Learned estimates of DFT results for possibly hypothetical materials.

[ML-r2SCAN] CuCdAlSe3 in Cm, (010) surface: ionization potential (IP) = 5.29 eV
[ML-r2SCAN+rVV10] ZnSnAsP (105) in I212121, orthorhombic: ionization potential (IP) = 5.22 eV
[ML-r2SCAN] In26BAs27 (111) in F-43m, cubic: ionization potential (IP) = 5.01 eV
[ML-r2SCAN] Ra2LuAlO5 (101) in P21/m, monoclinic: ionization potential (IP) = 3.82 eV
[ML-r2SCAN] GeCO4 (100) in I-4, tetragonal: ionization potential (IP) = 8.83 eV
[ML-r2SCAN] Rb7Cu3O8 (21-1) in P1, triclinic: ionization potential (IP) = 2.90 eV
[ML-r2SCAN] LiPaUO6 in C2/m, (201) surface: ionization potential (IP) = 6.95 eV
[ML-r2SCAN] Ba7RaNi4Mo4O24 (0001) in P3, trigonal: ionization potential (IP) = 4.20 eV
[ML-r2SCAN+rVV10] SrTe2F10 (110) in I-4m2, tetragonal: ionization potential (IP) = 8.43 eV
[ML-r2SCAN] TlLa2AlAs2O10 (110) in C2/c, monoclinic: ionization potential (IP) = 6.37 eV
[ML-r2SCAN] Ca3Hf2Te7 in Ccce, (010) surface: ionization potential (IP) = 4.83 eV
[ML-r2SCAN] BaIn12O19 (10-10) in P63mc, hexagonal: ionization potential (IP) = 5.49 eV
[ML-r2SCAN] cesium hypophosphite (010) in Pnma, orthorhombic: ionization potential (IP) = 6.04 eV
[ML-r2SCAN] Ti2Ta3V3O16 (100) in P2, monoclinic: ionization potential (IP) = 5.04 eV
[ML-r2SCAN+rVV10] rubidium silanide (101) in Pnma, orthorhombic: ionization potential (IP) = 4.20 eV
[ML-r2SCAN+U] LiGaMo3O8 (10-10) in P63mc, hexagonal: ionization potential (IP) = 5.12 eV
[ML-r2SCAN] Mg5Be3Zn5Ge2O15 (010) in Pm, monoclinic: ionization potential (IP) = 4.92 eV
[ML-r2SCAN+U] FeSbO4 in P2/c, (010) surface: ionization potential (IP) = 7.45 eV
[ML-r2SCAN] Ho2Ac(OH)9 in P63/m, (10-10) surface (remark: 4f levels left out): ionization potential (IP) = 5.70 eV
[ML-r2SCAN] Ag2ZnSiSe2S2 (010) in Pmn21, orthorhombic: ionization potential (IP) = 5.44 eV
[ML-r2SCAN+rVV10] alpha-magnesium silver antimonide (001): ionization potential (IP) = 4.41 eV
[ML-r2SCAN+U] KNa3Te2O8 in I222, (100) surface: ionization potential (IP) = 6.18 eV
[ML-r2SCAN] C20H10N4O2 in P-1, (011) surface: ionization potential (IP) = 5.74 eV
[ML-r2SCAN+U+rVV10] rhombohedral perovskite lanthanum chromite (11-20): ionization potential (IP) = 5.36 eV